{"compound": "Ca5 P4", "space_group": "Cmce", "system": "substitutional C on the P site", "method": "ML-r²SCAN with HSE06 band edges", "remark": "further charges may be stable", "(−/0) CTL above the VBM [eV]": 0.7}
{"compound": "As2 Ba2 Sr1", "space_group": "P21/c", "system": "Sr antisite on the As site", "method": "ML-DD-RSH-CAM", "remark": "further charges may be stable", "(−/0) CTL above the VBM [eV]": 1.8}
{"compound": "Ag2 Be1 Se4 Sn1", "space_group": "I-4", "system": "substitutional Ho on the Sn site", "method": "ML-HSE06", "remark": "further charges may be stable; 4f levels left out", "(−/0) CTL above the VBM [eV]": 0.1}
{"compound": "Ga2 O3", "space_group": "Pbcn", "system": "substitutional N on the O site", "method": "ML-r²SCAN with HSE06 band edges", "remark": "further charges may be stable", "(−/0) CTL above the VBM [eV]": 2.2}
{"compound": "Ca9MgTa2N10", "space_group": "Cm", "system": "interstitial Ta", "method": "ML-r²SCAN with HSE06 band edges", "remark": "further charges may be stable", "(−/0) CTL above the VBM [eV]": 2.4}
{"compound": "Ag1 Ba1 Te3 Y1", "space_group": "Cmcm", "system": "substitutional N on the Te site", "method": "ML-r²SCAN+rVV10 with HSE06 band edges", "remark": "further charges may be stable", "(−/0) CTL above the VBM [eV]": 0.0}
{"compound": "Dy1 O9 V3", "space_group": "P21/c", "system": "O self-interstitial", "method": "ML-DD-RSH-CAM", "remark": "further charges may be stable; 4f levels left out", "(−/0) CTL above the VBM [eV]": 4.0}
{"compound": "Ag2ZnGeS4", "space_group": "I-4", "system": "As on Ge's site", "method": "ML-HSE06", "remark": "further charges may be stable", "(−/0) CTL above the VBM [eV]": 1.7}
{"compound": "B2 Ba1 Hf1 O6", "space_group": "R-3c", "system": "substitutional Si on the B site", "method": "ML-DD-RSH-CAM", "remark": "further charges may be stable", "(−/0) CTL above the VBM [eV]": 5.8}
{"compound": "Ag2ZnSnS4", "space_group": "Pc", "system": "Ag vacancy", "method": "ML-r²SCAN with HSE06 band edges", "remark": "further charges may be stable", "(−/0) CTL above the VBM [eV]": 0.1}
{"compound": "Ag1 In1 S4 Zn2", "space_group": "I-42m", "system": "substitutional Se on the S site", "method": "ML-HSE06", "remark": "further charges may be stable", "(−/0) CTL above the VBM [eV]": 2.6}
{"compound": "Na1 Se2 Sm1", "space_group": "R-3m", "system": "substitutional Mg on the Sm site", "method": "ML-HSE06", "remark": "further charges may be stable; 4f levels left out", "(−/0) CTL above the VBM [eV]": 0.3}
{"compound": "RbK2P", "space_group": "Fm-3m", "system": "C on P's site", "method": "ML-r²SCAN with HSE06 band edges", "remark": "further charges may be stable", "(−/0) CTL above the VBM [eV]": 1.6}
{"compound": "Ca1 I1 O6 Tl1", "space_group": "P-31c", "system": "substitutional N on the O site", "method": "ML-HSE06", "remark": "further charges may be stable", "(−/0) CTL above the VBM [eV]": 2.5}
{"compound": "Li3 O4 Ta1", "space_group": "P2/c", "system": "Li monovacancy", "method": "ML-HSE06", "remark": "further charges may be stable", "(−/0) CTL above the VBM [eV]": 0.9}
{"compound": "Cu1 Na1 O1", "space_group": "I4/mmm", "system": "O self-interstitial", "method": "ML-r²SCAN with HSE06 band edges", "remark": "further charges may be stable", "(−/0) CTL above the VBM [eV]": 1.3}